Machine-learning estimates, not calculations

[estimated r²SCAN+rVV10] Fm3̄m Pb(100)/Pnnm RuSb₂(110) interface (remark: this method failed a lab check: work of separation): interface separation energy = 1.06 J m⁻²
[estimated r²SCAN+rVV10] Pbcn MgNb2O6(100) on Cm AlGa3N4(010) [wurtzite (11-20)]: interface separation energy = 1.61 J m⁻²
[estimated r²SCAN+rVV10] P4₂/mnm RuO₂(101)/P3̄1m Ta₂N(112̄1̄) interface: interface separation energy = 4.5 J m⁻²
[estimated r²SCAN+rVV10] Fm3̄m Cu(100)/R3̄c Ti₂O₃(0001) interface: interface separation energy = 1.99 J m⁻²